# Estimates from a network trained on simulations for real and hypothetical materials

| Crystal | Space group | System | Functional | Remark | Result |
|---|---|---|---|---|---|
| β-Al0.5In0.5GaO3/β-AlIn0.5Ga0.5O3 on β-Al0.25Ga1.75O3(010) | - | - | an ML model of a dielectric-dependent hybrid + SOC | this method failed a lab check | barrier height for holes going from β-Al₀.₅In₀.₅GaO₃ to β-AlIn₀.₅Ga₀.₅O₃ 0.26 eV |
| monoclinic Ag₂Ga₂SeS₃ | #5 | selenium-site arsenic (As_Se) | ML-HSE06 | further charges may be stable | (0/−) defect level above the top of the valence band 1.03 eV |
| tetragonal Ta₂MoCo₉ | #123 | - | ML-r2SCAN | - | bulk modulus 242 GPa |
| monoclinic Ti₃Ni₂Ir₂ | #12 | - | ML-r2SCAN | - | formation energy per atom -0.67 eV per atom |
| cubic TlIn₂₆P₂₇ | #216 | - | ML-HSE06 | - | predicted energy band gap 1.36 eV |
| LiBa4Bi3O12 | Im-3m | - | ML-r2SCAN | - | ε∞ 4.84 |
| In₀.₅Al₀.₁₂₅Ga₀.₃₇₅As/ZnS₀.₃₁₂₅Te₀.₆₈₇₅ grown on GaP(001) | - | - | ML-HSE06 + SOC | this method failed a lab check | barrier height for electrons going from In₀.₅Al₀.₁₂₅Ga₀.₃₇₅As to ZnS₀.₃₁₂₅Te₀.₆₈₇₅ 0.43 eV |
| TbMg(100) contact to ZrSiO₄(110) | - | - | ML-r²SCAN+rVV10 with HSE06 band edges | this method failed a lab check; 4f levels left out | electron Schottky barrier 1.15 eV |
| Ru₃Al deposited on a-ZrO₂ | - | - | ML-r2SCAN | a learned potential made the glass; this method failed a lab check | effective work function (EWF) 4.30 eV |
| Pm-3m ZrRu(100) on I4/mcm Hf2Si(001) | - | - | ML-r²SCAN+rVV10 | this method failed a lab check | work of separation per unit area 5.22 J/m2 |
| GaAsSe glass (atomic ratio Ga:As:Se = 11:4:85) | - | - | ML-r²SCAN+rVV10 | a learned potential made the glass | elastic modulus 15.3 GPa |
| tetragonal CrTiMoO₆ (100) | #102 | - | ML-r2SCAN | - | E_vac − E_VBM 5.96 eV |
| W7MoSe16 | P-6m2 | - | ML-HSE06 | - | predicted energy band gap 1.44 eV |
| In₀.₃₁₂₅Al₀.₆₈₇₅As₀.₅P₀.₅/Al₀.₉₃₇₅Ga₀.₀₆₂₅P grown on GaAs(110) | - | - | ML-HSE06 + SOC | this method failed a lab check | barrier height for electrons going from In₀.₃₁₂₅Al₀.₆₈₇₅As₀.₅P₀.₅ to Al₀.₉₃₇₅Ga₀.₀₆₂₅P -0.25 eV |
| Si–P–Li–O glass (23.7 at.% Si, 6.8 at.% P, 3.4 at.% Li and 66.1 at.% O) | - | - | ML-r²SCAN+rVV10 | a learned potential made the glass | elastic modulus 61 GPa |
| orthorhombic CdGaAsS | #31 | - | ML-r2SCAN | - | effective hole mass 0.42 m_e |
| monoclinic Tl₂ThSe₃ | #12 | - | ML-r²SCAN+rVV10 | - | average lattice thermal conductivity κL at 300 K without isotope scattering (Boltzmann transport equation, r2SCAN) 0.76 W/(m K) |
| C15H9BrMnCl3O3 | P-1 | - | ML-r²SCAN+rVV10 | - | electron effective mass m* 11.0 m_e |
| triclinic Ca₂PbZrO₆ (001) | #2 | - | ML-r2SCAN | - | E_vac − E_VBM 5.32 eV |
| orthorhombic Ni₃Bi₃Ga₂ | #47 | - | ML-r2SCAN | - | plasma frequency 4.50 eV |
| rhombohedral ScInS₃ (0001) | #161 | - | an ML model of the study of adsorption in HSE06+D4 (starting from r²SCAN+rVV10's structures) | - | E_ads of CO (HSE06+D4) -0.44 eV |
| AlGaAs₂(110)–Hf₃Rh₅ interface | - | - | ML-r2SCAN | - | areal energy density of the interface 0.80 J/m2 |
| orthorhombic ScHf₅Rh₆ | #65 | - | ML-r2SCAN | - | resistivity ρ at 300 K 27.0 μΩ cm |
| monoclinic BiRuSe | #14 | selenium-site arsenic (As_Se) | ML-HSE06 | further charges may be stable | (+/0) defect level above the top of the valence band 0.18 eV |
| AlGaN₂(000-1)–ZrC interface | - | - | ML-r²SCAN with HSE06 band edges | this method failed a lab check | electron Schottky barrier 1.11 eV |
| Si(110)–TiSb₂ interface | - | - | ML-r²SCAN with HSE06 band edges | this method failed a lab check | electron Schottky barrier 0.45 eV |
| BaTiN2 | Cmce | (010) surface | ML-r2SCAN | - | E_vac − E_VBM 1.97 eV |
| orthorhombic Mg₂SiTe₄ | #62 | - | ML-r²SCAN+rVV10 | - | effective hole mass 0.68 m_e |
| SrSiB glass (atomic ratio Sr:Si:B = 13:60:27) | - | - | ML-r2SCAN | a learned potential made the glass | gravimetric density 3.71 g cm⁻³ |
| tetragonal Sr₂AuGe₄Si₃ | #115 | - | ML-r2SCAN | - | plasma frequency 5.10 eV |
| Nd4Ge3S12 | R3c | Bi on Ge's site, in the growth that favours it most | ML-r²SCAN+rVV10 with HSE06 band edges | further charges may be stable | defect formation energy E^f for a mid-gap Fermi level 1.20 eV |
| monoclinic KTlGeS₃ | #12 | - | ML-r²SCAN+rVV10 | - | predicted energy band gap 2.02 eV |